The (331) facet of Fe1 H6 Li1 Lu1 (F-43m, cubic) was studied in ML-DFT (r2SCAN), where its ionization potential equals 4.11 eV.

The (100) surface of FrBCl4 (Pmn21) was studied in ML-r2SCAN+rVV10, where its ionization potential equals 7.28 eV.

The (111) facet of O6 Sn1 Zr2 (P4$_2$/mnm, tetragonal) was studied in ML-r2SCAN+rVV10, where its ionization potential equals 7.20 eV.

The (10-1) facet of Ba1 F6 Sr1 Ti1 (C2/m, monoclinic) was studied in ML-r2SCAN+U, where its ionization potential equals 2.99 eV.

The (10-1) facet of Li1 Mg1 Mo1 N3 (Cc, monoclinic) was studied in ML-DFT (r2SCAN), where its ionization potential equals 4.89 eV.

The (100) facet of Au1 Ge1 La3 Se7 (P2$_1$3, cubic) was studied in ML-DFT (r2SCAN), where its ionization potential equals 5.20 eV.

The (010) facet of Cd1 K1 Sb1 (Pbca, orthorhombic) was studied in ML-DFT (r2SCAN), where its ionization potential equals 3.04 eV.

Within ML-r2SCAN+U, the (110) facet of inverse trirutile Cr$_2$MoO$_6$ is found to have an ionization potential of 6.38 eV.

The (001) facet of Ag11 Ba3 S2 Sc3 Se11 (Cmcm, orthorhombic) was studied in ML-DFT (r2SCAN), where its ionization potential equals 4.88 eV.

Within ML-r2SCAN+rVV10, the (010) facet of Ag2 Ba1 Hf1 Se4 (I222, orthorhombic) is found to have an ionization potential of 5.47 eV.

Within ML-DFT (r2SCAN), the (001) facet of Al3 H3 N4 (P2$_1$, monoclinic) is found to have an ionization potential of 4.28 eV.

Within ML-DFT (r2SCAN), the (0001) facet of 9R-BaSiO$_3$ is found to have an ionization potential of 3.37 eV.

Within ML-DFT (r2SCAN), the (10-1) facet of Ag1 As2 La1 Zn1 (P2/m, monoclinic) is found to have an ionization potential of 4.14 eV.

Within ML-DFT (r2SCAN), the (150) surface of Na3YIn2S6 (Cmcm) is found to have an ionization potential of 5.46 eV.

Within ML-DFT (r2SCAN), the (100) surface of Sr2GaNbO6 (I4/m) is found to have an ionization potential of 6.25 eV.

The (12-32) surface of LaCu7In6O14 (R-3) was studied in ML-DFT (r2SCAN), where its ionization potential equals 4.73 eV.

The (001) surface of NaLiSe (P-1) was studied in ML-DFT (r2SCAN), where its ionization potential equals 4.18 eV.

Within ML-DFT (r2SCAN), the (120) facet of Al2 Ge2 Mg1 O8 (Cmce, orthorhombic) is found to have an ionization potential of 7.18 eV.

The (0001) facet of Mg1 N2 Zn2 (P-3m1, trigonal) was studied in ML-DFT (r2SCAN), where its ionization potential equals 3.55 eV.

Within ML-DFT (r2SCAN), the (10-12) facet of H1 Mo1 Na1 O9 Sr2 Te1 (P3$_1$21, trigonal) is found to have an ionization potential of 6.16 eV.

Within ML-DFT (r2SCAN), the (10-2) facet of Bi2 Ca26 Mg7 O38 (P2$_1$, monoclinic) is found to have an ionization potential of 4.33 eV.

Within ML-r2SCAN+rVV10, the (112) facet of Ge9 Sn1 (P-1, triclinic) is found to have an ionization potential of 4.84 eV.

The (001) facet of In2 K2 La6 S3 Te9 (Pnma, orthorhombic) was studied in ML-r2SCAN+rVV10, where its ionization potential equals 4.27 eV.

Within ML-DFT (r2SCAN), the (001) facet of Cr1 F6 Ir1 (I4/mmm, tetragonal) is found to have an ionization potential of 6.71 eV.